SiO2 (110) (rutile structure)–Pb (001) interface / ML-r²SCAN+rVV10 with HSE06 band edges / Schottky barrier to the conduction band: 2.83 eV
YPO4 (100) (zircon structure)–In (101) interface / ML-r²SCAN+rVV10 with HSE06 band edges / Schottky barrier to the conduction band: 3.18 eV
CaMoO4 (001) (scheelite structure)–Ga (010) interface / ML-r²SCAN+rVV10 with HSE06 band edges / Schottky barrier to the conduction band: 0.53 eV
Sc2Si2O7 (111) (thortveitite structure)–Nb (110) interface / ML-r²SCAN+rVV10 with HSE06 band edges / Schottky barrier to the conduction band: 1.79 eV
MgF2 (110) (rutile structure)–Sn (100) interface / ML-r²SCAN+rVV10 with HSE06 band edges / Schottky barrier to the conduction band: 2.65 eV
Y2Si2O7 (111) (thortveitite structure)–RuAl (110) interface / ML-r²SCAN+rVV10 with HSE06 band edges / Schottky barrier to the conduction band: 2.41 eV
SiO2 (110) (rutile structure)–RuAl (110) interface / ML-r²SCAN+rVV10 with HSE06 band edges / Schottky barrier to the conduction band: 3.63 eV
SrF2 (111) (fluorite structure)–TiAl (101) interface / ML-r²SCAN+rVV10 with HSE06 band edges / Schottky barrier to the conduction band: 2.41 eV